Estimates from a network trained on simulations for real and hypothetical materials (not simulated directly):

[ML-r²SCAN+U+rVV10] MnCdI4 (C2/m, No. 12): electron DOS effective mass = 0.88 m0